Estimated by a model fitted to DFT

A Mo atom occupying a Hf lattice site complexed with a Be atom occupying a Hf lattice site in m-hafnium oxide was studied in estimated HSE06, where its binding energy (positive if they attract) (Be_Hf(0) + Mo_Hf(+2) → Be_Hf–Mo_Hf(+2)) equals 0.51 eV.

Within ML-estimated HSE06, a Pt atom occupying a C lattice site complexed with a N atom occupying a Si lattice site in 4H-silicon carbide (remark: shallow levels aren't counted) is found to have a transition level above valence band (0/-1) of 2.07 eV.